Calculated results with some random noise added

4H-SiC (space group P63mc), substitutional B on the Si sublattice next to a F_i interstitial | approximate HSE06 (remark: B_Si–F_i can rearrange into a lower defect) | defect-pair binding energy for B_Si(-1) + F_i(-1) → B_Si–F_i(-2): -1 eV
monoclinic HfO2, complex of a La_Hf substitution and a hydrogen interstitial | approximate HSE06 | association energy for La_Hf(-1) + H_i(+1) → La_Hf–H_i(0): 0.54 eV